Values estimated by a neural network for possibly hypothetical materials (not calculations)

With ML-r²SCAN, we obtain for Ag12Tl3BSe2S6 [R32, #155] a hole effective mass of 1.1 m0.

With ML-r2SCAN with HSE06 band edges, we obtain for Ni3Sb on InGaP2(110) (remark: this method failed a lab check) an n-type Schottky barrier of 0.8 eV.

Calculations on W2C (010) (Pbcn) deposited on Bi2Te2Se (0001) (R-3m) with ML-r2SCAN+rVV10 (remark: this method failed a lab check) yield a W_sep of 1.7 J/m2.

With ML-r2SCAN+rVV10, we obtain for amorphous Si-Ba-B-P-O (cation ratio Si:Ba:B:P = 81:8:7:4) (remark: a learned potential made the glass) a Young's modulus of elasticity of 55 GPa.

Calculations on amorphous Ni51Nb32Lu17 oxide with ML-r2SCAN+rVV10 (remark: a learned potential made the glass) yield an E_form of -2.6 eV per atom.

With ML-r2SCAN+rVV10, we obtain for La4As3S [Cmmm, #65] a rigidity modulus of 46 GPa.

With ML-r²SCAN, we obtain for Hf5Sn3 on Si (110), with P segregation an interface energy per unit area of 0.0 J/m2.

With ML-r²SCAN, we obtain for LaC2 on BAs (001) an interface energy per unit area of -0.3 J/m2.

Calculations on a (001)-oriented surface of cobalt vanadium oxide CoV3O6 [Amm2, #38] with ML-r²SCAN yield an E_surf of 1.0 J/m2.

Calculations on Hg0.3125Zn0.6875Se0.375Te0.625/Hg0.125Cd0.875Te on CdS0.125Te0.875(001) with ML-HSE06 + spin-orbit coupling (remark: this method failed a lab check) yield a valence band step from Hg0.125Cd0.875Te to Hg0.3125Zn0.6875Se0.375Te0.625 of 0.1 eV.

With ML-r²SCAN, we obtain for the cadmium niobium fluoride CdNbF7 [P2_1/m, #11] a CBM effective mass of 12 m0.

With ML-r2SCAN+rVV10, we obtain for amorphous S-As (17 at.% As, balance S) (remark: a learned potential made the glass) a Young's modulus of elasticity of 11 GPa.

Calculations on a (0001)-oriented surface of Er2CBr2 [R-3m, #166] with ML-r2SCAN+D4 (remark: 4f levels left out) yield an E_vac − E_VBM of 5.8 eV.

With ML-r2SCAN+U and HSE06, we obtain for the potassium cadmium nickel fluoride K3CdNi2F9 [P-3m1, #164] a low-frequency dielectric constant of 8.

With ML-r2SCAN+rVV10, we obtain for the HfTe2–single-layer BiOBr interface an unrelaxed work of adhesion of 0.2 J/m2.

With ML-r2SCAN+rVV10 with HSE06 band edges, we obtain for a Re (0001) (P6_3/mmc) contact to Ba2NF (10-14) (R-3m) (remark: this method failed a lab check) an n-type Schottky barrier of 0.3 eV.

Calculations on amorphous SiO2/HfO2 with an oxide layer of 50% Sm and 50% La with ML-r²SCAN (remark: a learned potential made the glass; this method failed a lab check; the HfO2 is largely crystalline) yield a change in threshold voltage of -0.58 V.

With ML-r²SCAN, we obtain for Co2Ga6Th3Y18N9 [P-3m1, #164] (remark: without LO-TO splitting) a highest Γ-point phonon frequency of 477 cm^-1.

With ML-r2SCAN, quasi-harmonic to first order, we obtain for Ta5CW4 [P2/m, #10] a r2SCAN-calculated average linear thermal expansivity at T = 300 K of 5 ppm/°C.

With ML-r2SCAN+rVV10, we obtain for amorphous Si-Ge-Te (11 at.% Ge and 10 at.% Te, balance Si) (remark: a learned potential made the glass) a Young's modulus of elasticity of 82 GPa.

With ML-LDA, we obtain for a (201)-oriented surface of SrPZn [Pnma, #62] an E_surf of 0.8 J/m2.

With ML-r2SCAN+rVV10, we obtain for amorphous Se-Zn-Sn (24 at.% Zn and 13 at.% Sn, balance Se) (remark: a learned potential made the glass) a Young's modulus of elasticity of 29 GPa.

Calculations on a (10-11)-oriented surface of Pt3CuAg2 intermetallic [P-3m1, #164] with ML-r²SCAN yield a work function φ of 4.9 eV.

With ML-r2SCAN+rVV10 with HSE06 band edges, we obtain for a TiTe2 (0001) (P-3m1) contact to La2O2Te (103) (I4/mmm) (remark: this method failed a lab check) an n-type Schottky barrier of 2.5 eV.

Calculations on ScAlN2 (110) (Pmc2_1) [wurtzite (10-10)]/BiVO4 (11-1) (C2/c) with ML-r2SCAN+rVV10 with HSE06 band edges yield a valence band step from BiVO4 to ScAlN2 of 0.9 eV.

With ML-r²SCAN, we obtain for IrSn on AlGaSb2(001) an interface energy per unit area of 0.4 J/m2.

With ML-r2SCAN+rVV10, we obtain for Si16H13Ga3S2 [P2_1, #4] a CBM effective mass of 0.9 m0.

Calculations on amorphous Al34.7Ca11.6O33.8N19.9 with ML-r²SCAN (remark: a learned potential made the glass) yield a DC dielectric constant of 11.

Calculations on amorphous Zr43Sn30Ga16P11 oxide with ML-r²SCAN (remark: a learned potential made the glass) yield a DC dielectric constant of 15.

With ML-r²SCAN, we obtain for a (111)-oriented surface of fcc Ag an E_ads(H) from r2SCAN of 0.2 eV.

With ML-r2SCAN+rVV10, we obtain for amorphous Al-Si-Ti-O (cation ratio Al:Si:Ti = 84:11:5) (remark: a learned potential made the glass) an E_form of -3.2 eV per atom.

With ML-r²SCAN, we obtain for CrInCo4 intermetallic [C2/m, #12] an intraband plasma frequency of 3.4 eV.